Estimates, from a fitted model

For each compound: ML-estimated formation enthalpy [eV/atom]; ML-estimated bulk modulus [gigapascals]; ML-estimated highest zone-centre phonon frequency [THz]
CuMg2RuS5 | -0.92 82 12
Si4Sc | -0.30 100 14
Dy0.97Gd0.03O2 [No. 225] | -3.36 173 22
Br6SnTl4 | -0.87 18.3 3.6
La2Se2O | -2.86 73 11
CuH6S0.95Se0.05O7 | -1.15 35.5 110
V2Sn5 [No. 161] | -0.08 75 7.4
K3MoN3 | -0.48 37.0 29
RbAgTe | -0.70 24.5 4.0
Mn3Si3B2O12 | -2.76 143 37
Ce3Sn5 | -0.74 61 5.1
Cs4Se5 | -1.06 14.1 6.7
Ca2H2SeO5 | -2.06 49.7 59
Sc3Si6Sn2 | -0.47 88 12
Lu2Ir [No. 227] | -0.77 99 5.1
MnTi | -0.27 128 8.6
Pt0.75Fe0.25Se1.33 | -0.34 65 7.4
Cs3Li4Cl7 | -2.22 19.8 8.2
La2GaFe9 | -0.09 95 8.9
Sc2O2(CO3) [No. 15] | -3.07 130 46
BHGa | 0.00 47.6 67
LiH2Br0.99Cl0.01O | -1.38 25.9 67
CaTm4GeO9 | -3.52 149 23
Br3CuRb | -1.14 15.2 6.4
Y3Ni4 | -0.44 90 6.7
Ca9La2CoW3O22 | -3.02 121 25
europium triiodide | -1.50 17.0 4.3
TiGa | -0.48 116 8.2
Y4FeB2Se10 | -1.38 63 18
Co0.96Mg0.04F2 | -2.39 105 16
Mo4S15W3 | -0.95 53 14
AlBrO | -2.54 36.7 25